Neural-network predictions for real and hypothetical materials

Calculations on BaRaLa2Y2Se6 in #38 with ML-r2SCAN+rVV10 yield a Drude plasma energy ħΩ_p of 3.1 eV. Calculations on Rb3SeCl in #62 with ML-r2SCAN yield a heat of formation of -1.6 eV atom⁻¹. With ML-HSE06, we obtain for a missing O atom in La2CaSnO6 in #14 (remark: further charges may be stable) a charge-state transition level (+1/0) referenced to the VBM of 3.1 eV. With ML-r2SCAN, we obtain for a dilute Cr impurity in Ru in #225 a solution energy relative to the elemental solute of 0.0 eV. Calculations on Al on Hf's site in BaHfSi3O9 in P-6c2 with ML-HSE06 (remark: further charges may be stable) yield a charge-state transition level (0/-1) referenced to the VBM of 0.9 eV. Calculations on Ca2Mn2Sb2O9 in #165 with ML-HSE06 yield a predicted band gap Eg of 2.7 eV. Calculations on the (01-13) surface of YMgZn2Ga2 in P-3m1 with ML-RPBE yield a DFT (RPBE) adsorption energy for H* of -0.2 eV. Calculations on SnGa2As2S2 in #14 with ML-HSE06 yield a predicted band gap Eg of 1.4 eV.